Rough figures, taken from calculations and perturbed at random.

Method: approximate r2SCAN; property: three-dimensional diffusion barrier (upper limit); structure: Zn migration by the interstitial mechanism in YOF (R-3m, rhombohedral, charge +2); value: 3.53 eV.
The approximate PBE0 functional places the binding energy of the complex for Al_Ga^0 + C_O^- → (Al_Ga–C_O)^- (positive = bound) for Al on Ga's site next to C on O's site in beta-Ga2O3 (C2/m) at -0.5 eV.
Density functional theory with approximate dielectric-dependent hybrid with spin–orbit coupling puts the CBO (YGaO3 relative to Y0.5Bi0.5GaO3) for the Bi0.5Y0.5GaO3/YGaO3 heterojunction, (001) orientation, at the in-plane lattice constant of YGaO3 (remark: this method failed a lab check: barrier for electrons) at 1.00 eV.
For a boron–oxygen defect pair (B_Si–O_i) in diamond cubic silicon (Fd-3m), the approximate HSE06 binding energy of the complex for neutral defects (positive = bound) is 0.4 eV.
The table lists the approximate r2SCAN interface segregation energy E_seg with respect to bulk Si for the O interstitial at the interface between Si0.75Ge0.25 and the Si(001) substrate (0.84×10¹⁴/cm²) (remark: the alloy is an ordered stand-in; a nearly equal site gives another shift) as -0.05 eV.
